Note: every value here is a machine-learned estimate of the named method's result; none was calculated or measured. Some random noise has been added.

For the Pt_i defect attached to a vacant site bordered by two Al in substitutional positions in diamond cubic Si (Fd-3m) (remark: all defects neutral), we find the ML-HSE06 hybrid DFT binding energy of the added interstitial to be 4.1 eV.
Using ML-HSE06 hybrid DFT, we find that the binding energy (positive = bound) for neutral pair from neutral constituents for a pair made of a substitutional antimony impurity at the germanium site and a substitutional indium impurity at the silicon site in zinc-blende SiGe (#216, alloy in an ordered configuration) is 1.5 eV.
Here the binding energy (neutral pair from neutral constituents, energy released on pairing) for the Ge vacancy next to Ba incorporated on the Si sublattice in zinc-blende Si<sub>0.5</sub>Ge<sub>0.5</sub> (F-43m, no. 216, an ordered alloy) is given by ML-HSE06 hybrid DFT as 2.80 eV.
ML-HSE06 hybrid DFT | Br on Ge's site next to W on Ge's site in diamond-cubic Ge (Fd-3m) | binding energy (positive if they attract) (between neutral defects) | 2.46 eV
The entry for vanadium on a lattice site paired with Mn on a lattice site in Si records the ML-HSE06 hybrid DFT binding energy (positive if they attract) (between neutral defects) as 2.97 eV.
Note that the ML-HSE06 hybrid DFT binding energy E_b for neutral pair from neutral constituents (energy cost of separating the pair) for a strontium-on-silicon substitution adjacent to a strontium-on-germanium substitution in zinc-blende SiGe (F-43m, No. 216, compositionally ordered alloy) is 2.18 eV.
The ML-HSE06 hybrid DFT value of the binding energy for neutral pair from neutral constituents (positive if bound) for the Nb_Ge–O_i center in zinc-blende SiGe (F-43m, ordered alloy phase) is 1.9 eV.
In the case of the complex formed when the Hf_i defect joins a vacancy with three Bi on neighbouring lattice sites in diamond cubic silicon, the capture energy (drop in energy on adding one neutral interstitial to the neutral cluster) from ML-HSE06 hybrid DFT is about 1.3 eV.
At the ML-HSE06 hybrid DFT level, the E_bind (positive means attraction) for neutral defects for the Sb_Ge–B_i center in diamond-cubic Ge (Fd-3m, no. 227) is 0.3 eV.
The ML-HSE06 hybrid DFT result for the binding energy (positive if they attract) (between neutral defects) of the Au interstitial complexed with the Pd interstitial (Au_i–Pd_i) in diamond cubic Si (Fd-3m) is 1.26 eV.
Note on Mn on Ge's site next to Sb on Si's site in zinc-blende SiGe (F-43m, an ordered alloy): pair binding energy (neutral pair from neutral constituents, energy cost of separating the pair) with ML-HSE06 hybrid DFT is 1.1 eV.
Our ML-HSE06 hybrid DFT estimate of the sequential binding energy (energy with which the preformed neutral cluster holds one further neutral interstitial) for the In2V cluster in Si after capturing the Zr interstitial is 1.9 eV.
[ML-HSE06 hybrid DFT] The association energy (neutral pair from neutral constituents, energy cost of separating the pair) for the O-Bi pair (O_Ge–Bi_Ge) in α-germanium is about 1.45 eV.
Our ML-HSE06 hybrid DFT estimate of the complex binding energy (neutral defects, isolated defects minus complex) for substitutional Hf next to substitutional O in α-Ge is 3.5 eV.
For the binding energy (positive if they attract) (between neutral defects) for the Li-Ti pair (Li_{Ge}–Ti_{Ge}) in Ge (germanium), the ML-HSE06 hybrid DFT value is 1.91 eV.
